Neural-network predictions for real and hypothetical materials (not first-principles results)

[ML-r²SCAN] trigonal ZnPtTeO6 (No. 149): electronic permittivity by r2SCAN = 5.2
[ML-HSE] AgGaO2 (R-3m): electronic permittivity = 5.0
[ML-r²SCAN] Li24Er7GaBr48 (P-1): electronic permittivity by r2SCAN = 3.3
[ML-r²SCAN] trigonal potassium sodium ruthenium oxide K2NaRuO5 (No. 144): electronic permittivity = 3.7
[ML-HSE] triclinic Na2Ni(ReO4)2·2H2O (No. 2): electronic permittivity = 2.9
[ML-r²SCAN] cubic ordered Ga0.75In0.25P (No. 215): electronic permittivity by r2SCAN = 9
[ML-HSE] CdCrF5 (C2/c): electronic permittivity = 2.3
[ML-HSE] CsSb3O8 (C2/c): electronic permittivity = 3.2